Output of a DFT surrogate for known or invented materials (not calculations)

With ML-r2SCAN meta-GGA, we obtain for Ba5V3O12Cl (space group P63/m) an estimated band gap of 4.4 eV.
With an ML model of a dielectric-dependent hybrid with spin–orbit coupling, we obtain for a PbSnxTi1−xO3 (x = 0.5)/KTaO3 heterostructure, coherently strained to (001)-oriented CaZrO3 (remark: this method failed a lab check) a hole barrier from the first layer into the second of 0.8 eV.
With ML-r2SCAN, quasi-harmonic to first order, we obtain for ZrNi3Rh2 (space group C2/m) a mean linear thermal expansion at 300 K by r2SCAN of 10 10⁻⁶/K.
Calculations on the HfO2/Sn3Pt interface, with 4.5 interfacial O atoms per nm² with ML-r2SCAN meta-GGA (remark: a learned potential made the glass; this method failed a lab check) yield an effective work function of 4.8 eV.
With ML-HSE06 hybrid DFT, we obtain for a (211)-oriented Ag7CuV8Ta4S24 surface (space group #88) (from the bulk band edges) an ionization energy of 5.9 eV.
Calculations on an InxGa1−xAs (x = 0.5)/In0.25Al0.75As0.5625Sb0.4375 heterostructure, coherently strained to (110)-oriented In0.482Al0.518As with ML-HSE06 with spin–orbit coupling (remark: this method failed a lab check) yield an electron barrier from the first layer into the second of 0.8 eV.
With ML-r2SCAN+rVV10 with HSE06 band edges, we obtain for monolayer TiS3 on Co(0001) (remark: this method failed a lab check) an electron barrier of 0.1 eV.
With ML-HSE06 hybrid DFT, we obtain for W8Se11S14 (space group #147) an estimated band gap of 1.6 eV.